Output of a DFT surrogate for real and hypothetical materials (not calculations):

Q: What does ML-r²SCAN give for tetragonal Cu5Au2In [I4/mmm]?
A: The elastic constant (C44) is 62 GPa.

Task: estimate the ML-r²SCAN result for tetragonal Ti2RhSn [P4/mmm].
Answer: longitudinal sound speed 5.3 km/s

Q: What does ML-r²SCAN give for tetragonal Sc3Pd12Cu [P4/mmm]?
A: The interband ε2 (0.5 eV) is 69.

Q: What does ML-r²SCAN+rVV10 give for tetragonal Ba2RhIrSi2 [P-4m2]?
A: The elastic constant (C11) is 133 GPa.